Estimated by a model fitted to DFT

According to surrogate r2SCAN+rVV10, I4/mmm MoSi2(101) on Cmcm Zr3AlN(001) has a work of separation of 3.33 J/m².

According to surrogate r2SCAN+rVV10, the Pb(111)–polar orthorhombic hafnia-structured ZrO2(110) interface (remark: this method failed a lab check: a work of adhesion's change between two substrates) has a work of separation of 0.64 J/m².

At the surrogate r2SCAN+rVV10 level, Fm-3m Au(110) on Cmcm Pd3Te2(110) shows a work of separation of 1.9 J/m².

According to surrogate r2SCAN+rVV10, the ScB2(10-11)/AuSn4(001) interface has a work of separation of 1.64 J/m².

According to surrogate r2SCAN+rVV10, the V3S(110)/CrSb(10-10) interface has a work of separation of 2.01 J/m².

At the surrogate r2SCAN+rVV10 level, the Zr2Ni(101)/CaCd2P2(10-11) interface (remark: this method failed a lab check: work of separation) shows a work of separation of 2.18 J/m².

At the surrogate r2SCAN+rVV10 level, the Nb(110)–PdSi(111) interface (remark: this method has passed no lab check, and failed one on pairs that react) shows a work of separation of 3.8 J/m².

According to surrogate r2SCAN+rVV10, the Ti6Ge5(010)/La2O2S(01-11) interface (remark: this method failed a lab check: work of separation) has a work of separation of 1.05 J/m².

At the surrogate r2SCAN+rVV10 level, the TaS2(0001)/Cr(100) interface shows a work of separation of 2.23 J/m².

According to surrogate r2SCAN+rVV10, Fm-3m Al(100) on Pnma Fe3C(110) has a work of separation of 3.34 J/m².

According to surrogate r2SCAN+rVV10, the FeCo(110)/MgI2(0001) interface (remark: this method failed a lab check: work of separation) has a work of separation of 0.4 J/m².

At the surrogate r2SCAN+rVV10 level, the Sr2ZnN2(001)/Rb2Se3(010) interface shows a work of separation of 0.46 J/m².

At the surrogate r2SCAN+rVV10 level, the WC(11-20)/Ti2GaN(0001) interface shows a work of separation of 5.16 J/m².

According to surrogate r2SCAN+rVV10, R-3m PdCoO2(01-12) on P21/m Nb2Se3(10-1) has a work of separation of 0.66 J/m².

At the surrogate r2SCAN+rVV10 level, the Pd20Te7(01-12)/LaMg(100) interface shows a work of separation of 3.35 J/m².

At the surrogate r2SCAN+rVV10 level, the Pt2Si3(10-10)/Sb2Se3(100) interface (remark: this method failed a lab check: work of separation) shows a work of separation of 0.77 J/m².

At the surrogate r2SCAN+rVV10 level, the TiGe2(010)/MgB4(100) interface (remark: this method failed a lab check: work of separation) shows a work of separation of 1.42 J/m².

According to surrogate r2SCAN+rVV10, the Ar(100)/RbLaO2(10-14) interface has a work of separation of 0.12 J/m².

According to surrogate r2SCAN+rVV10, the NiSi(001)/Fe3C(010) interface has a work of separation of 3.86 J/m².

According to surrogate r2SCAN+rVV10, Fm-3m DyH2(111) on Pm-3n Nb3Pt(111) has a work of separation of 2.84 J/m².

According to surrogate r2SCAN+rVV10, the GaF3(01-12)/InNbO4(010) interface has a work of separation of 1.2 J/m².

According to surrogate r2SCAN+rVV10, Cmcm Zr3AlN(001) on I41/amd Sn(101) has a work of separation of 2.46 J/m².

According to surrogate r2SCAN+rVV10, P-6m2 NbN(10-10) on Pm-3m ZrRh3(111) has a work of separation of 2.97 J/m².

According to surrogate r2SCAN+rVV10, the As(0001)/TiSi2(010) (Cmcm) interface has a work of separation of 1.66 J/m².